Learned estimates of DFT results (not first-principles results):

Crystal  Symmetry  Theory  Static dielectric constant
Ga2SiSe  I-42d  ML-HSEsol  13.4